formula	space group	method	electron band mass [m_e]
monoclinic Ag1 Cl4 Cs1 Sr1	P21/m	ML-r2SCAN+rVV10	0.48
Ba6P3Br2I	P-3m1	ML-r2SCAN+rVV10	0.49
tetragonal Be6 P9 Sb1 Zn7	P41	ML-r2SCAN	0.45
tetragonal As4 Si1 Sr4	P42/nmc	ML-HSE06 with spin-orbit coupling where it matters, over all directions	0.54
monoclinic F1 O3 Sb1 Sr1	Pm	ML-r2SCAN	0.48
Ba5Sb2O2	Pnnm	ML-r2SCAN+U	0.55
RbK4Br5	Immm	ML-r2SCAN+rVV10	0.38
triclinic C15H13N3O2S	P-1	ML-r2SCAN+rVV10	7.1
tetragonal Cd2 In1 O4 Tl1	I4/mmm	ML-r2SCAN	0.30
orthorhombic C7H9Au	Fdd2	ML-r2SCAN+rVV10	1.46
Hg8GeCO12	Cc	ML-r2SCAN+rVV10	0.46
B8H20Cl4N2Mg	P21/c	ML-r2SCAN+rVV10	1.97
LaLuTeS6	P-31c	ML-r2SCAN+U	0.84
monoclinic As1 Ba4 Cl2 P1	P2/m	ML-r2SCAN+rVV10	0.48
orthorhombic Br1 H4 I1 Tl2	Pmmn	ML-r2SCAN+rVV10	0.44
tetragonal La2 N2 Se2 Zr1	I4/mmm	ML-r2SCAN	0.36
monoclinic BrCl2·2H2O	C2/m	ML-r2SCAN+U+rVV10	2.22
triclinic C7H9Cl3GaN	P-1	ML-r2SCAN+rVV10	7.4
LuCoO2	R-3m	ML-r2SCAN+U	0.64
monoclinic Ca3 O14 P2 Te1	Pc	ML-r2SCAN	1.07
InPoI	Pmmn	ML-r2SCAN+rVV10	0.177
monoclinic Ca3 Na2 O14 Si4	Cm	ML-r2SCAN	3.4
monoclinic F2 H6 Se7	P21/c	ML-r2SCAN+rVV10	1.23
hexagonal Na2 O3 Pd1	P63/mcm	ML-r2SCAN	1.83